Approximate values from a learned model for materials that may not exist (not calculations).

Crystal  Symmetry  System  Functional  Migration energy [eV]
Cu3SiO5  P21/m, monoclinic  interstitial Cu diffusion, ion charge: 2, path: the easiest  ML-r2SCAN on a learned potential's paths  0.49
ErWC2  Pnma, orthorhombic  W vacancy hopping, path: the easiest  ML-r2SCAN on a learned potential's paths  3.65
Ca3AlB2  Pnma  Ca migration by the vacancy mechanism, path: the easiest  ML-r2SCAN on a learned potential's paths  0.54
Sc5GeS4  I4/m, tetragonal  S vacancy hopping, path: the easiest  ML-r2SCAN on a learned potential's paths  2.82